Every entry in this file is a machine-learned estimate of what the listed functional would return, not a calculated or measured result. Some random noise has been added.

Property: defect binding energy (pair and separate parts all uncharged, positive means bound); system: a single Co atom replacing Ga and one Ti atom in an interstitial position side by side in Ga2O3; estimated HSE06 value: about 1.92 eV.
Note on one Ag atom in an interstitial position adjacent to a single Na interstitial in bulk 2H-WSe2: binding energy (drop in energy from two distant neutral defects to one neutral pair) with estimated HSE06 is 0.9 eV.
For the nearest-neighbour configuration of a single C atom replacing N and Te on the N sublattice in AlN, estimated HSE06 gives the neutral-state binding energy as 4.7 eV.
We consider the nearest-neighbour pair of Ni occupying one Si site and interstitial Cu in SiGe, ordered as zinc blende (the real alloy is random) (remark: all defects neutral), for which the estimated HSE06 pair binding energy is 1.6 eV.
For the pair binding energy (energy of the isolated neutral defects minus that of the neutral pair) of As on the N sublattice with Mn at an interstitial site as its nearest neighbour in wurtzite AlN, estimated HSE06 yields 1.34 eV.
Question: For a complex of one vacancy and three Si on adjoining lattice sites in Ge (Fd-3m) with the S interstitial attached, what is the attachment energy (one extra neutral interstitial joining a neutral cluster, positive if bound) in estimated HSE06? Answer: 3.7 eV.
Estimated r2SCAN+rVV10 relaxed separation work (lower of the values for leaving the impurity on the film or on the substrate) for Cu3Au(111) deposited over 2.0 atoms of Cl per square nanometre on Al-ended Ti2AlN(0001) (211 MAX structure) (remark: this method has passed no lab check, and failed one on pairs that react): about 2.1 J/m².
The table lists the estimated HSE06 neutral-pair binding energy (positive when the pair is more stable than its separate neutral parts) for a defect pair in SiGe (F-43m) with an extra W atom between lattice sites next to Cr on the Si sublattice as 1.9 eV.
For Al at an interstitial site directly beside As on the W sublattice in WS2 (P63/mmc) (remark: all defects neutral), estimated HSE06 gives the defect-defect binding energy as 2.4 eV.
Next is the defect in germanium made by adding a single H interstitial to a vacancy with two N on neighbouring lattice sites, where estimated HSE06 puts the interstitial detachment energy (cost of moving the added interstitial far from the cluster, all species neutral) at 2.66 eV.
Modelling a vacancy with three Al and one N on neighbouring lattice sites in Ge with estimated HSE06, one finds that the cluster binding energy (isolated neutral vacancy and dopants minus the neutral cluster) is 3.3 eV.
System: the P_Ga substitutional defect and a single Cr interstitial in adjacent positions in the wurtzite GaN lattice; functional: estimated HSE06; neutral binding energy (referenced to the two isolated neutral defects, positive if pairing is favoured): 1.7 eV.
Question: For an interface holding S at a coverage of 0.88 ML between Au(111) and NbSi2(11-21) (C40 structure) (remark: this method has passed no lab check, and failed one on pairs that react), what is the relaxed separation work (lower of the values for leaving the impurity on the film or on the substrate) in estimated r2SCAN+rVV10? Answer: 0.3 J/m2.
Method: estimated HSE06; property: neutral complex binding energy; structure: a defect pair in silicon with the S interstitial next to a single Ta interstitial; value: 0.6 eV.
Estimated r2SCAN+rVV10 | the Ti(0001)-on-bismite-type Bi2O3(-101) interface carrying 5.0e14 Mg atoms per square centimetre (remark: this method failed a lab check: a work of adhesion's change between two substrates) | relaxed separation work | about 4.7 J/m²
Evaluating the binding energy (cost of moving the two defects far apart, all species neutral) for a single Al interstitial adjacent to Sb occupying one O site in ZnO with estimated HSE06 gives 1.6 eV.
In the case of a defect pair in polar orthorhombic HfO2 with Ru occupying one Hf site next to substitutional As on the O site, the association energy (energy released on pairing, with all species neutral) from estimated HSE06 is about 3.27 eV.
With exchange and correlation described by estimated r2SCAN, the relaxed work of separation for an interface holding Al at an areal density of 10.1 nm^-2 between Na(110) and baddeleyite-type ZrO2(111) (remark: not checked against measurements) is about 0.6 J/m2.
